Estimates for ideal, clean interfaces

- Fe3O4(111) (Fd-3m) deposited on HoTl(111) (Pm-3m): ML-estimated r2SCAN+rVV10 interface separation energy 3 J/m²
- CoAl(110) on an Al2O3(11−20) (corundum type) substrate: ML-estimated r2SCAN+rVV10 (remark: this method failed a lab check: a work of adhesion's change between two substrates) work of interfacial separation per unit area 1.77 J/m²
- HoN(100) (Fm-3m) deposited on K2PtCl6(100) (Fm-3m): ML-estimated r2SCAN+rVV10 interface separation energy 0.38 J/m²
- NbIr(101) (P4/mmm) deposited on AlSb(110) (F-43m): ML-estimated r2SCAN+rVV10 (remark: this method failed a lab check: work of separation) interface separation energy 2.2 J/m²
- P-6m2 WN(0001) on Ibam SiSe2(100): ML-estimated r2SCAN+rVV10 (remark: this method failed a lab check: work of separation) interface separation energy 2.32 J/m²
- I4/mmm Sr4As2O(101) on P42/nmc ZrO2(101): ML-estimated r2SCAN+rVV10 interface separation energy 0.89 J/m²
- Hf(10-11) (P63/mmc) deposited on HgIn(11-20) (R-3m): ML-estimated r2SCAN+rVV10 interface separation energy 2.55 J/m²
- Ti2O(0001) (P-3m1) deposited on YZn(111) (Pm-3m): ML-estimated r2SCAN+rVV10 interface separation energy 3.07 J/m²
- La(111) on SnO(001) (litharge structure): ML-estimated r2SCAN+rVV10 (remark: this method failed a lab check: a work of adhesion's change between two substrates) work of interfacial separation per unit area 0.95 J/m²
- ScNi2(111) (Fd-3m) deposited on Bi2Te3(0001) (R-3m): ML-estimated r2SCAN+rVV10 (remark: this method failed a lab check: work of separation) interface separation energy 1.94 J/m²
- YPd3(110) (Pm-3m) deposited on Co(110) (Fm-3m): ML-estimated r2SCAN+rVV10 interface separation energy 3.21 J/m²
- Pd3S(111) (Cmcm) deposited on Be2C(111) (Fm-3m): ML-estimated r2SCAN+rVV10 (remark: this method failed a lab check: work of separation) interface separation energy 2.32 J/m²
- NiGe(101) (Pnma) deposited on Na2O(111) (Fm-3m): ML-estimated r2SCAN+rVV10 (remark: this method failed a lab check: work of separation) interface separation energy 0.87 J/m²
- P63/mmc RhTe(10-10) on Fm-3m Mg2Sn(110): ML-estimated r2SCAN+rVV10 (remark: this method failed a lab check: work of separation) interface separation energy 0.89 J/m²
- CuInTe2(110) (I-42d) deposited on RbTbS2(10-14) (R-3m): ML-estimated r2SCAN+rVV10 interface separation energy 0.45 J/m²
- Cmcm TaB(001) on C2/m Sc2Si2O7(110): ML-estimated r2SCAN+rVV10 (remark: this method failed a lab check: work of separation) interface separation energy 1.54 J/m²